# ML estimates for real and hypothetical materials

ML-r2SCAN+rVV10 run on MoZnSeS6 in bilayer form (remark: this method failed a lab check) finished: work of separation = 0.298 J/m²
ML-r2SCAN+U run on LaSO4 (100) surface (Cmcm), from the bulk band edges finished: valence band maximum below the vacuum level = 6.36 eV
ML-HSE06 hybrid DFT run on KMn5Cr2Ga2S10 (P-1) finished: estimated band-gap energy = 1.94 eV
ML-r2SCAN+rVV10 with HSE06 band edges run on monolayer α-In2Se3 (tetrahedral In down) on VSe2 (remark: this method failed a lab check) finished: n-type Schottky barrier height = 1.12 eV
ML-HSE06 hybrid DFT run on Ba2HOAt (C2/m) finished: optical dielectric constant = 3.82
ML-r2SCAN with HSE06 band edges run on SrSnO3 (Pnma), Li on Sr's site, in the growth that favours it most (remark: further charges may be stable) finished: midgap formation energy = 1.63 eV
ML-HSE06 hybrid DFT run on HgZn3Se4 (Pmn2_1), Ni(Zn) (remark: further charges may be stable) finished: (0/+) level relative to the valence band maximum = 0.01 eV
ML-r2SCAN meta-GGA run on Sc2Pd2In (112) surface (P4_2/mnm) finished: E_surf = 1.33 J/m²
ML-r2SCAN+rVV10 run on amorphous Si–C–H (81 at.% Si, 10 at.% C and 9 at.% H, ρ = 2.467 g/cm³) (remark: a learned potential made the glass) finished: Young's modulus of elasticity = 129 GPa
ML-r2SCAN+rVV10 run on amorphous As41Ge41Sb18 (remark: a learned potential made the glass) finished: mass density ρ_m = 5.37 g cm⁻³
ML-r2SCAN meta-GGA run on body-centered cubic W, Ti in dilute solid solution finished: dissolution energy from the elemental solute = -0.75 eV
ML-r2SCAN meta-GGA run on a-SiO2/a-HfO2 (oxide layer: 50% B + 50% Mg) (remark: a learned potential made the glass; this method failed a lab check; the HfO2 is largely crystalline) finished: ΔV_th = -0.281 V